| compound | theory | remark | Young's modulus [GPa] |
|---|---|---|---|
| non-crystalline (SnO2)0.895(In2O3)0.105 | ML-r2SCAN+rVV10 | a learned potential made the glass | 126 |
| amorphous Fe87P13 | ML-r2SCAN | a learned potential made the glass; the modulus is about 15% above a fully relaxed glass's | 146 |
| non-crystalline Ga4As43Sb15Se38 | ML-r2SCAN+rVV10 | a learned potential made the glass | 21.8 |
| amorphous Y65B13Al12Hf10 oxide | ML-r2SCAN+rVV10 | a learned potential made the glass | 114 |
| non-crystalline Si44C19O7H30 (ρ = 1.988 g/cm³) | ML-r2SCAN+rVV10 | a learned potential made the glass | 73 |
| a-Ni42Fe38P20 | ML-r2SCAN | a learned potential made the glass; the modulus is about 15% above a fully relaxed glass's | 132 |
| non-crystalline (SiO2)0.71(TeO2)0.29 | ML-r2SCAN+rVV10 | a learned potential made the glass | 56 |
| a-Ni36Fe33B31 | ML-r2SCAN | a learned potential made the glass; the modulus is about 15% above a fully relaxed glass's | 177 |